Estimated by a model fitted to DFT

Compound; Theory; Remark; Work per unit area to separate the interface into two free surfaces [J m-2]
ZrSi2 (001)/Na (100); ML-predicted r²SCAN+rVV10; -; 1
CuSe2 (101)/SnO (001); ML-predicted r²SCAN+rVV10; this method failed a lab check: work of separation; 0.3